# Estimates from a network trained on simulations for possibly hypothetical materials (not first-principles results)

With an ML model of a dielectric-dependent hybrid+SOC, we obtain for β-Al0.75In0.5Ga0.75O3/β-Al0.25In0.25Ga1.5O3 on β-In0.25Ga1.75O3(010) (remark: this method failed a lab check) a valence band lineup (β-Al₀.₇₅In₀.₅Ga₀.₇₅O₃ measured from β-Al₀.₂₅In₀.₂₅Ga₁.₅O₃) of 0.00 eV. Calculations on the potassium niobate/LaAl₀.₇₅In₀.₂₅O₃ heterojunction, coherently strained to (001)-oriented LaAl₀.₇₅In₀.₂₅O₃ with an ML model of a dielectric-dependent hybrid+SOC (remark: this method failed a lab check) yield a valence band lineup (KNbO₃ measured from LaAl₀.₇₅In₀.₂₅O₃) of 0.06 eV. Calculations on the La₀.₅Y₀.₅ScO₃/Sr₀.₅Pb₀.₅Zr₀.₅Ti₀.₅O₃ heterojunction, coherently strained to (001)-oriented K₀.₅Na₀.₅Ta₀.₇₅Nb₀.₂₅O₃ with an ML model of a dielectric-dependent hybrid+SOC (remark: this method failed a lab check) yield a valence band lineup (La₀.₅Y₀.₅ScO₃ measured from Sr₀.₅Pb₀.₅Zr₀.₅Ti₀.₅O₃) of -0.91 eV. Calculations on the lead zirconate/La₀.₅Y₀.₅ScO₃ heterojunction, coherently strained to (001)-oriented KNbO₃ with an ML model of a dielectric-dependent hybrid+SOC (remark: this method failed a lab check) yield a valence band lineup (PbZrO₃ measured from La₀.₅Y₀.₅ScO₃) of 0.76 eV. Calculations on the β-AlGaO₃/β-Al₁.₅Ga₀.₅O₃ heterojunction, coherently strained to (010)-oriented β-Al₁.₅In₀.₂₅Ga₀.₂₅O₃ with an ML model of a dielectric-dependent hybrid+SOC (remark: this method failed a lab check) yield a valence band lineup (β-AlGaO₃ measured from β-Al₁.₅Ga₀.₅O₃) of 0.14 eV. Calculations on the Ba₀.₅Sr₀.₅TiO₃/La₀.₅Y₀.₅ScO₃ heterojunction, coherently strained to (001)-oriented SrHf₀.₂₅Ti₀.₇₅O₃ with an ML model of a dielectric-dependent hybrid+SOC (remark: this method failed a lab check) yield a valence band lineup (Ba₀.₅Sr₀.₅TiO₃ measured from La₀.₅Y₀.₅ScO₃) of 0.31 eV. Calculations on PbHfO3/SrZrO3 on LaScO3(001) with an ML model of a dielectric-dependent hybrid+SOC (remark: this method failed a lab check) yield a valence band lineup (PbHfO₃ measured from SrZrO₃) of 1.30 eV. Calculations on the K₀.₅Na₀.₅Ta₀.₂₅Nb₀.₇₅O₃/CaHf₀.₅Sn₀.₅O₃ heterojunction, coherently strained to (001)-oriented KNbO₃ with an ML model of a dielectric-dependent hybrid+SOC (remark: this method failed a lab check) yield a valence band lineup (K₀.₅Na₀.₅Ta₀.₂₅Nb₀.₇₅O₃ measured from CaHf₀.₅Sn₀.₅O₃) of 0.70 eV. With an ML model of a dielectric-dependent hybrid+SOC, we obtain for the β-Ga₂O₃/β-Al₁.₅Ga₀.₅O₃ heterojunction, coherently strained to (001)-oriented β-Ga₂O₃ (remark: this method failed a lab check) a valence band lineup (β-Ga₂O₃ measured from β-Al₁.₅Ga₀.₅O₃) of 0.28 eV. Calculations on PbTiO3/KTa0.75Nb0.25O3 on LSAT(001) with an ML model of a dielectric-dependent hybrid+SOC (remark: this method failed a lab check) yield a valence band lineup (PbTiO₃ measured from KTa₀.₇₅Nb₀.₂₅O₃) of 1.42 eV. With an ML model of a dielectric-dependent hybrid+SOC, we obtain for β-Al0.25In0.25Ga1.5O3/β-AlGaO3 on β-Al0.75Ga1.25O3(010) (remark: this method failed a lab check) a valence band lineup (β-Al₀.₂₅In₀.₂₅Ga₁.₅O₃ measured from β-AlGaO₃) of 0.06 eV. With an ML model of a dielectric-dependent hybrid+SOC, we obtain for the Y₀.₅Bi₀.₅ScO₃/sodium antimonate heterojunction, coherently strained to (001)-oriented SrGeO₃ (remark: this method failed a lab check) a valence band lineup (Y₀.₅Bi₀.₅ScO₃ measured from NaSbO₃) of 2.07 eV. Calculations on the SrHf₀.₅Ti₀.₅O₃/AgTa₀.₅Nb₀.₅O₃ heterojunction, coherently strained to (001)-oriented PbHfO₃ with an ML model of a dielectric-dependent hybrid+SOC (remark: this method failed a lab check) yield a valence band lineup (SrHf₀.₅Ti₀.₅O₃ measured from AgTa₀.₅Nb₀.₅O₃) of -0.75 eV. Calculations on β-Al1.25In0.5Ga0.25O3/β-Al0.5Ga1.5O3 on β-Al2O3(010) with an ML model of a dielectric-dependent hybrid+SOC (remark: this method failed a lab check) yield a valence band lineup (β-Al₁.₂₅In₀.₅Ga₀.₂₅O₃ measured from β-Al₀.₅Ga₁.₅O₃) of -0.12 eV. With an ML model of a dielectric-dependent hybrid+SOC, we obtain for β-Al0.5In0.5GaO3/β-Al1.25Ga0.75O3 on β-Al1.25Ga0.75O3(010) (remark: this method failed a lab check) a valence band lineup (β-Al₀.₅In₀.₅GaO₃ measured from β-Al₁.₂₅Ga₀.₇₅O₃) of 0.39 eV. Calculations on the strontium zirconate/potassium niobate heterojunction, coherently strained to (001)-oriented SrTiO₃ with an ML model of a dielectric-dependent hybrid+SOC (remark: this method failed a lab check) yield a valence band lineup (SrZrO₃ measured from KNbO₃) of -0.31 eV. Calculations on the β-Al₁.₂₅In₀.₂₅Ga₀.₅O₃/β-Al₀.₇₅Ga₁.₂₅O₃ heterojunction, coherently strained to (2̄01)-oriented β-Al₀.₅Ga₁.₅O₃ with an ML model of a dielectric-dependent hybrid+SOC (remark: this method failed a lab check) yield a valence band lineup (β-Al₁.₂₅In₀.₂₅Ga₀.₅O₃ measured from β-Al₀.₇₅Ga₁.₂₅O₃) of 0.05 eV. Calculations on the BaHf₀.₂₅Sn₀.₇₅O₃/barium stannate heterojunction, coherently strained to (001)-oriented Ba₀.₅Pb₀.₅Zr₀.₂₅Sn₀.₇₅O₃ with an ML model of a dielectric-dependent hybrid+SOC (remark: this method failed a lab check) yield a valence band lineup (BaHf₀.₂₅Sn₀.₇₅O₃ measured from BaSnO₃) of 0.00 eV. Calculations on the SrHf₀.₅Ti₀.₅O₃/lanthanum scandate heterojunction, coherently strained to (001)-oriented SrTiO₃ with an ML model of a dielectric-dependent hybrid+SOC (remark: this method failed a lab check) yield a valence band lineup (SrHf₀.₅Ti₀.₅O₃ measured from LaScO₃) of -0.24 eV. With an ML model of a dielectric-dependent hybrid+SOC, we obtain for BaZr0.75Sn0.25O3/La0.5Bi0.5LuO3 on LaInO3(001) (remark: this method failed a lab check) a valence band lineup (BaZr₀.₇₅Sn₀.₂₅O₃ measured from La₀.₅Bi₀.₅LuO₃) of -1.37 eV. Calculations on the β-Al₁.₂₅Ga₀.₇₅O₃/β-Al₀.₇₅Ga₁.₂₅O₃ heterojunction, coherently strained to (001)-oriented β-Al₁.₂₅In₀.₂₅Ga₀.₅O₃ with an ML model of a dielectric-dependent hybrid+SOC (remark: this method failed a lab check) yield a valence band lineup (β-Al₁.₂₅Ga₀.₇₅O₃ measured from β-Al₀.₇₅Ga₁.₂₅O₃) of -0.14 eV. With an ML model of a dielectric-dependent hybrid+SOC, we obtain for the β-Al₀.₇₅In₀.₅Ga₀.₇₅O₃/β-AlInO₃ heterojunction, coherently strained to (010)-oriented β-Ga₂O₃ (remark: this method failed a lab check) a valence band lineup (β-Al₀.₇₅In₀.₅Ga₀.₇₅O₃ measured from β-AlInO₃) of -0.01 eV. With an ML model of a dielectric-dependent hybrid+SOC, we obtain for the Ba₀.₅Pb₀.₅TiO₃/BaZr₀.₅Ge₀.₅O₃ heterojunction, coherently strained to (001)-oriented NaSbO₃ (remark: this method failed a lab check) a valence band lineup (Ba₀.₅Pb₀.₅TiO₃ measured from BaZr₀.₅Ge₀.₅O₃) of 1.38 eV. With an ML model of a dielectric-dependent hybrid+SOC, we obtain for PbHfO3/Ba0.5Ca0.5Zr0.25Hf0.75O3 on PrScO3(001) (remark: this method failed a lab check) a valence band lineup (PbHfO₃ measured from Ba₀.₅Ca₀.₅Zr₀.₂₅Hf₀.₇₅O₃) of 1.29 eV. With an ML model of a dielectric-dependent hybrid+SOC, we obtain for the β-Al₀.₂₅In₀.₂₅Ga₁.₅O₃/β-Al₁.₂₅Ga₀.₇₅O₃ heterojunction, coherently strained to (010)-oriented β-Al₁.₅In₀.₅O₃ (remark: this method failed a lab check) a valence band lineup (β-Al₀.₂₅In₀.₂₅Ga₁.₅O₃ measured from β-Al₁.₂₅Ga₀.₇₅O₃) of 0.09 eV. Calculations on the strontium hafnate/barium stannate heterojunction, coherently strained to (001)-oriented Sr₀.₅Pb₀.₅Zr₀.₂₅Hf₀.₇₅O₃ with an ML model of a dielectric-dependent hybrid+SOC (remark: this method failed a lab check) yield a valence band lineup (SrHfO₃ measured from BaSnO₃) of 0.04 eV. With an ML model of a dielectric-dependent hybrid+SOC, we obtain for the Ba₀.₅Sr₀.₅Sn₀.₅Ti₀.₅O₃/YSc₀.₅In₀.₅O₃ heterojunction, coherently strained to (001)-oriented PbHfO₃ (remark: this method failed a lab check) a valence band lineup (Ba₀.₅Sr₀.₅Sn₀.₅Ti₀.₅O₃ measured from YSc₀.₅In₀.₅O₃) of -0.11 eV. With an ML model of a dielectric-dependent hybrid+SOC, we obtain for the β-Al₁.₅In₀.₂₅Ga₀.₂₅O₃/β-AlIn₀.₂₅Ga₀.₇₅O₃ heterojunction, coherently strained to (001)-oriented β-Al₁.₅Ga₀.₅O₃ (remark: this method failed a lab check) a valence band lineup (β-Al₁.₅In₀.₂₅Ga₀.₂₅O₃ measured from β-AlIn₀.₂₅Ga₀.₇₅O₃) of -0.15 eV. With an ML model of a dielectric-dependent hybrid+SOC, we obtain for the lead zirconate/lanthanum scandate heterojunction, coherently strained to (001)-oriented BiScO₃ (remark: this method failed a lab check) a valence band lineup (PbZrO₃ measured from LaScO₃) of 0.85 eV. With an ML model of a dielectric-dependent hybrid+SOC, we obtain for the K₀.₅Ag₀.₅Nb₀.₇₅Sb₀.₂₅O₃/NaTa₀.₂₅Nb₀.₇₅O₃ heterojunction, coherently strained to (001)-oriented K₀.₅Ag₀.₅Nb₀.₇₅Sb₀.₂₅O₃ (remark: this method failed a lab check) a valence band lineup (K₀.₅Ag₀.₅Nb₀.₇₅Sb₀.₂₅O₃ measured from NaTa₀.₂₅Nb₀.₇₅O₃) of 0.08 eV. With an ML model of a dielectric-dependent hybrid+SOC, we obtain for the β-Al₀.₂₅In₀.₅Ga₁.₂₅O₃/β-Lu₂S₃ heterojunction, coherently strained to (001)-oriented β-Ga₂O₃ (remark: this method failed a lab check) a valence band lineup (β-Al₀.₂₅In₀.₅Ga₁.₂₅O₃ measured from β-Lu₂S₃) of -0.13 eV. With an ML model of a dielectric-dependent hybrid+SOC, we obtain for the β-Al₀.₇₅In₀.₂₅GaO₃/β-Al₁.₅Ga₀.₅O₃ heterojunction, coherently strained to (2̄01)-oriented β-Ga₂O₃ (remark: this method failed a lab check) a valence band lineup (β-Al₀.₇₅In₀.₂₅GaO₃ measured from β-Al₁.₅Ga₀.₅O₃) of 0.42 eV.